Predictions of a model fitted to DFT for real and hypothetical materials (not first-principles results):

We ran ML-DFT (r2SCAN) on Tb2Mg2Be6Te5Se6 (No. 31) (remark: 4f levels left out) and found that its r2SCAN band gap before spin-orbit correction is 1.89 eV. When Y2Er2TiZnTeO8 (P3) is calculated with ML-DFT (r2SCAN) (remark: 4f levels left out), the r2SCAN band gap before spin-orbit correction is 1.30 eV. We ran ML-DFT (r2SCAN) on Ag2In2Te3S (No. 5) and found that its r2SCAN band gap before spin-orbit correction is 0.63 eV. When BeInAlTe2Se2 (No. 5) is calculated with ML-DFT (r2SCAN), the r2SCAN band gap before spin-orbit correction is 1.68 eV. We ran ML-DFT (r2SCAN) on LiGaSnSe4 (No. 82) and found that its r2SCAN band gap before spin-orbit correction is 2.03 eV. When C14H8Br5O3PSe (No. 2) is calculated with ML-DFT (r2SCAN), the r2SCAN band gap before spin-orbit correction is 2.86 eV. When C12H16BN6NaS3 (No. 2) is calculated with ML-DFT (r2SCAN), the r2SCAN band gap before spin-orbit correction is 3.46 eV. We ran ML-DFT (r2SCAN) on Bi2OS2 (No. 4) and found that its r2SCAN band gap before spin-orbit correction is 1.67 eV. We ran ML-DFT (r2SCAN) on Sr(OH)Br·4H2O (No. 2) and found that its r2SCAN band gap before spin-orbit correction is 4.99 eV. We ran ML-DFT (r2SCAN) on Ba3GeS5 (No. 62) and found that its r2SCAN band gap before spin-orbit correction is 2.69 eV. When Ra3Sc2O5Cl2 (No. 139) is calculated with ML-DFT (r2SCAN), the r2SCAN band gap before spin-orbit correction is 4.36 eV. When Ag2In2SiSe6 (Cc) is calculated with ML-DFT (r2SCAN), the r2SCAN band gap before spin-orbit correction is 1.01 eV. When C17H8Y3N5 (No. 2) is calculated with ML-DFT (r2SCAN), the r2SCAN band gap before spin-orbit correction is 2.15 eV. When K2UCO6 (No. 84) is calculated with ML-DFT (r2SCAN), the r2SCAN band gap before spin-orbit correction is 2.39 eV. When BaCa2CuF8 (No. 2) is calculated with ML-DFT (r2SCAN), the r2SCAN band gap before spin-orbit correction is 2.52 eV. When PbTe23S12O84 (P1) is calculated with ML-DFT (r2SCAN), the r2SCAN band gap before spin-orbit correction is 2.36 eV. We ran ML-DFT (r2SCAN) on AsOF (No. 4) and found that its r2SCAN band gap before spin-orbit correction is 4.57 eV. We ran ML-DFT (r2SCAN) on SrLuCuSe3 (No. 63) and found that its r2SCAN band gap before spin-orbit correction is 1.34 eV. We ran ML-DFT (r2SCAN) on FrK2SrCl5 (Imma) and found that its r2SCAN band gap before spin-orbit correction is 5.27 eV. When Ba2CaCl6 (No. 14) is calculated with ML-DFT (r2SCAN), the r2SCAN band gap before spin-orbit correction is 6.15 eV. When Cs3RbF4 (No. 65) is calculated with ML-DFT (r2SCAN), the r2SCAN band gap before spin-orbit correction is 6.02 eV. We ran ML-DFT (r2SCAN) on FrKBaBr4 (No. 11) and found that its r2SCAN band gap before spin-orbit correction is 4.65 eV. When SbON (No. 1) is calculated with ML-DFT (r2SCAN), the r2SCAN band gap before spin-orbit correction is 1.58 eV. We ran ML-DFT (r2SCAN) on LuPaO4 (No. 123) and found that its r2SCAN band gap before spin-orbit correction is 2.71 eV. When K2YAcSe4 (P2/m) is calculated with ML-DFT (r2SCAN), the r2SCAN band gap before spin-orbit correction is 2.50 eV. We ran ML-DFT (r2SCAN) on Sr2GaYSe5 (No. 36) and found that its r2SCAN band gap before spin-orbit correction is 1.56 eV. We ran ML-DFT (r2SCAN) on Li8CeO6 (No. 148) and found that its r2SCAN band gap before spin-orbit correction is 2.91 eV. When Se6H15FB3NaO3 (P31c) is calculated with ML-DFT (r2SCAN), the r2SCAN band gap before spin-orbit correction is 3.49 eV. We ran ML-DFT (r2SCAN) on Rb3LaBi2S6 (No. 12) and found that its r2SCAN band gap before spin-orbit correction is 2.57 eV. We ran ML-DFT (r2SCAN) on tantalum oxytrifluoride (No. 136) and found that its r2SCAN band gap before spin-orbit correction is 4.33 eV. We ran ML-DFT (r2SCAN) on Fr2NbOCl5 (No. 107) and found that its r2SCAN band gap before spin-orbit correction is 2.59 eV. When H9C11N2 (No. 19) is calculated with ML-DFT (r2SCAN), the r2SCAN band gap before spin-orbit correction is 3.16 eV.